Formula	Functional	Remark	Static dielectric constant
amorphous In74Zn15As11 oxide	ML-r2SCAN	a learned potential made the glass	15.2
non-crystalline As54Se46	ML-r2SCAN	a learned potential made the glass	11.8